## C4H2Cl2N4O3 in P21/c, (10-1) surface
ML-r2SCAN meta-GGA results
surface energy: 0.1 J/m2